ML estimates (not calculations)

formula	theory	remark	formation energy [eV atom⁻¹]
melt-quenched amorphous Al₀.₅₄Hf₀.₄₆O₁.₃N₀.₂₉	ML-r2SCAN+rVV10	a learned potential made the glass	-3.08
melt-quenched amorphous (HfO₂)₀.₄₃₈(SiO₂)₀.₃₇₉(Nb₂O₅)₀.₁₀₇(Ta₂O₅)₀.₀₇₇	ML-r2SCAN+rVV10	a learned potential made the glass	-3.20
melt-quenched amorphous Ge₁₉Sb₃₅Te₄₆ (at.%)	ML-r2SCAN+rVV10	a learned potential made the glass	0.06
amorphous Fe49B35Ta16	ML-r2SCAN meta-GGA	a learned potential made the glass	-0.08
amorphous Ge35Se31Te34	ML-r2SCAN+rVV10	a learned potential made the glass	-0.06
melt-quenched amorphous (Bi₂O₃)₀.₅₇₅(MgO)₀.₂₉₉(TiO₂)₀.₁₂₆	ML-r2SCAN+rVV10	a learned potential made the glass	-1.71
melt-quenched amorphous Al₀.₅₄Lu₀.₄₆O₀.₆₃N₀.₅₈	ML-r2SCAN+rVV10	a learned potential made the glass	-2.48
melt-quenched amorphous Ge₂₈Sb₉Se₆₃ (at.%)	ML-r2SCAN+rVV10	a learned potential made the glass	-0.19